compound & space group & theory & result \\
\hline
N10H14O5 & P-1 & ML-r²SCAN+SOC & valence spin splitting 0.00 meV \\
monoclinic Cd$_4$SnHgSe$_5$S$_3$ & No. 14 & ML-r²SCAN+rVV10 & universal anisotropy index 0.71 \\